According to ML-r2SCAN shifted to the HSE06 gap, Ca₆ReSiH₉ in P6₃mc, no. 186 has an onset of direct absorption at 10 per μm of 2.1 eV. According to ML-r2SCAN+U+rVV10, Cs2RbMoCl6 in Fm-3m has an electron density of states mass of 1.7 m_e. At the ML-r2SCAN + spin-orbit coupling level, BaAgScO₃ in Cmcm, no. 63 shows a r2SCAN gap with the coupling of 2.5 eV. At the ML-r2SCAN+rVV10 shifted to the HSE06 gap level, Ag₃I₂Cl in P-3m1, no. 164 shows a Abbe number of 14. At the ML-r2SCAN level, Ba₅Ca₆Sn₃Pd₇Pt₄ in P2₁/m, no. 11 shows a states at Fermi level with spin-orbit coupling of 0.39 per eV per atom. According to ML-r2SCAN, Cr₃Ti₃VO₁₂ in R-3, no. 148 has a largest spin moment within a sphere of 2.4 μB. At the ML-r2SCAN level, CaRh₁₂Mg₆ in R-3m, no. 166 shows a universal anisotropy index of 0.6. At the ML-r2SCAN shifted to the HSE06 gap level, CuSnSbSe₃ in P2₁/m, no. 11 shows an estimated onset above band gap of 0.22 eV.